Machine-learning estimates, not calculations

beta-Si3N4 (P63/m), Cr at an interstitial site as a nearest neighbour of substitutional B on the Si site by estimated HSE06 -> E_B (neutral) 4.17 eV
diamond, 1NN complex of the N_i defect with a single H interstitial by surrogate HSE06 -> complex binding energy, H_i(0) + N_i(0) → H_i–N_i(0) 3.65 eV
HfZrO4 (Pc), P-on-Hf substitution directly beside an extra Hf atom between lattice sites, an ordered alloy by estimated HSE06 -> binding energy for P_Hf(+1) + Hf_i(+2) → P_Hf–Hf_i(+3) 2.06 eV
silicon, 1NN complex of an empty Si lattice site with the Cu interstitial by ML-HSE06 -> binding energy for v_Si(-1) + Cu_i(+1) → v_Si–Cu_i(0) 1.69 eV